Rough figures, taken from calculations and perturbed at random

Within approximate HSE06, the N_i defect as a nearest neighbour of Si at a site normally held by C in 4H-SiC (remark: Si_C–N_i(0) is lower with its parts further apart; Si_C–N_i can rearrange into a lower defect; N_i can rearrange into a lower defect) is found to have a binding energy (positive if they attract) (between neutral defects) of 0.13 eV.